Estimates for ideal, clean interfaces

At the estimated r²SCAN+rVV10 level, AuZn(110) deposited on BaF₂(110) (remark: this method failed a lab check: work of separation) shows a work per unit area to separate the interface into two free surfaces of 0.63 J m-2. According to estimated r²SCAN+rVV10, Zr(0001) deposited on SrSnO₃(001) (remark: this method failed a lab check: work of separation) has a work per unit area to separate the interface into two free surfaces of 4.3 J m-2. At the estimated r²SCAN+rVV10 level, Dy(101̄0) deposited on YN(100) (remark: this method failed a lab check: work of separation) shows a work per unit area to separate the interface into two free surfaces of 1.72 J m-2. According to estimated r²SCAN+rVV10, tetragonal YSi₂(101) deposited on PtSi(100) has a work per unit area to separate the interface into two free surfaces of 2.53 J m-2.